Surrogate-model predictions

ML-predicted HSE06 gives Ca on the C site next to O in place of one C atom in 4H-SiC a binding energy at E_F = mid-gap of 2.3 eV.

ML-predicted r2SCAN predicts that interstitial N, q = -1 in HfO2 (polar orthorhombic) has a migration enthalpy of 0.85 eV.